YIn3 on InAlAs2(001) | ML-r²SCAN | interface energy per unit area: 0.1 J/m^2
YRh on AlN(10-10) | ML-r²SCAN | interface energy per unit area: 1.4 J/m^2
ZrRu on AlGaN2(10-10) | ML-r²SCAN | interface energy per unit area: 0.8 J/m^2
Pd2Ge on zinc telluride (110) | ML-r²SCAN | interface energy per unit area: 1.0 J/m^2
TaPt3 on gallium arsenide (110) | ML-r²SCAN | interface energy per unit area: 1.0 J/m^2
Ni4B3 on SiGe(110) | ML-r²SCAN | interface energy per unit area: 0.8 J/m^2
beryllium on diamond(110) | ML-r²SCAN | interface energy per unit area: 3.6 J/m^2
ScNi5 on SiGe(110) | ML-r²SCAN | interface energy per unit area: -0.6 J/m^2